Within ML-r2SCAN+rVV10 with HSE06 band edges, the ZrC(100)–WSe₂ monolayer interface (remark: this method failed a lab check) is found to have a Schottky barrier Φ_n of 0.49 eV.